Output of a DFT surrogate for possibly hypothetical materials (not first-principles results).

[ML-r2SCAN+rVV10] CdHgAsI (R3m, rhombohedral): electron effective mass = 0.080 m₀